Surrogate-model predictions

Task: estimate the ML-estimated r2SCAN+rVV10 result for a Fe (110) coating on Sc-terminated aluminium diboride-type ScB2 (11−21) (remark: this method has passed no lab check, and failed one on pairs that react).
Answer: work of separation 3.39 J/m²

Q: What does ML-estimated r2SCAN+rVV10 give for the Au (111)/BaI2 (101) interface (remark: this method failed a lab check: work of separation)?
A: The work of separation is 0.57 J/m².

Q: What does ML-estimated r2SCAN+rVV10 give for the LaOBr (001)/RbSmS2 (0001) interface?
A: The work of separation is 0.18 J/m².

Task: estimate the ML-estimated r2SCAN+rVV10 result for R-3c Ga2O3(0001) on P3121 AlAsO4(0001).
Answer: work of separation 1.85 J/m²